# Neural-network predictions for known or invented materials (not simulated directly)

Within ML-DFT-r2SCAN, Ca1 Ge6 W2 (Immm, No. 71) is found to have an opaque-surface solar absorptance α_sol of 49.0 %. Al1 P1 Zr2 (P21/m, No. 11) was studied in ML-DFT-r2SCAN, where its opaque-surface solar absorptance α_sol equals 46.6 %. Al4 Si1 Ti5 (P4/mmm, No. 123) was studied in ML-DFT-r2SCAN, where its opaque-surface solar absorptance α_sol equals 43.8 %. Ag5 Ta3 (P4/mmm, No. 123) was studied in ML-DFT-r2SCAN, where its opaque-surface solar absorptance α_sol equals 32.4 %. Within ML-DFT-r2SCAN, Ba2 Ga3 In4 Sn1 (P-4m2, No. 115) is found to have an opaque-surface solar absorptance α_sol of 37.6 %. Within ML-DFT-r2SCAN, Ge1 Pd1 Sc2 (Fm-3m, No. 225) is found to have an opaque-surface solar absorptance α_sol of 48.7 %. Within ML-DFT-r2SCAN, Ca5 Mg2 (R-3m, No. 166) is found to have an opaque-surface solar absorptance α_sol of 23.9 %. Within ML-DFT-r2SCAN, Ga2 La1 P1 Zn1 (I-4m2, No. 119) is found to have an opaque-surface solar absorptance α_sol of 41.8 %. Within ML-DFT-r2SCAN, Ge2InAs (R-3m) is found to have an opaque-surface solar absorptance α_sol of 50.2 %. Within ML-DFT-r2SCAN, Ca3Mg2Ag7 (R-3m) is found to have an opaque-surface solar absorptance α_sol of 16.9 %. Ge1 Ho2 Rh2 (C2/c, No. 15) was studied in ML-DFT-r2SCAN, where its opaque-surface solar absorptance α_sol equals 44.8 %. Al1 Mg2 Sn4 (P-1, No. 2) was studied in ML-DFT-r2SCAN, where its opaque-surface solar absorptance α_sol equals 17.4 %. Within ML-DFT-r2SCAN, Au2 In1 P1 (Fm-3m, No. 225) is found to have an opaque-surface solar absorptance α_sol of 32.9 %. Y18Zr6Ga15Po4Ru5 (Immm) was studied in ML-DFT-r2SCAN, where its opaque-surface solar absorptance α_sol equals 47.2 %. Nb1 Pt2 Ti1 (P4/mmm, No. 123) was studied in ML-DFT-r2SCAN, where its opaque-surface solar absorptance α_sol equals 36.8 %. Within ML-DFT-r2SCAN, Al1 Ge6 Mo2 (C222, No. 21) is found to have an opaque-surface solar absorptance α_sol of 46.2 %.